| Compound | Method | Remark | Hole barrier [eV] |
|---|---|---|---|
| Pt2Si3(0001)/SrSnO3(010) | ML-r2SCAN+rVV10 with HSE06 band edges | this method failed a lab check | 3.29 |